# Neural-network predictions

CuCrMnS₄ (space group Cm, #8)
functional: ML-r²SCAN
remark: without LO-TO splitting
highest phonon wavenumber at q = 0 (without LO–TO splitting): 377 1/cm

La₁₇Al₄Ge₉N₃₃ (space group F-43m, #216)
functional: ML-r²SCAN
hole effective mass: 2.08 m_e